Surrogate-model predictions

ML-predicted r2SCAN+rVV10 gives Cmcm SnSe(010) on P63mc KSnAs(10-10) a separation work of 0.51 J m⁻². ML-predicted r2SCAN+rVV10 predicts that I-42d CuPN2(101) on P63/mmc BaAgP(10-10) has a separation work of 1.93 J m⁻².